Estimates, from a fitted model

# ML-estimated volume per atom [Å³]; ML-estimated formation enthalpy [eV/atom]; ML-estimated modulus of compression [gigapascals]; ML-estimated highest phonon frequency [cm^-1]
Gd3Sb5Pt6, 21 -1.0 122 193
HoKPCl3O3 (P2_1/c, No. 14), 20 -2.7 29.1 1015
C13H7F3CsO2, 11.6 -0.42 11.7 3295
YLiF6, 12.6 -3.1 38.1 587
W2PdO7, 13.1 -1.9 74 984
C8P6Pb, 17.0 0.39 27.8 1533
Tb2Ti1.98Sc0.02O7, 11.8 -3.7 203 769
Pb2IrCl6O, 25 -1.0 23.8 676